Estimates from a network trained on simulations for materials that may not exist.

Calculations on 1L-Bi2Te3 supported on Ta (110) with ML-r2SCAN+rVV10 yield an unrelaxed separation energy per unit area of 3.82 J m⁻².